{"formula": "Tb4Se7S", "sg": "No. 1", "xc": "ML-r²SCAN", "spacing of the two lowest CBs [eV]": 0.8}
{"formula": "Cs3PaS4", "sg": "Cc", "xc": "ML-r²SCAN+rVV10", "spacing of the two lowest CBs [eV]": 0.1}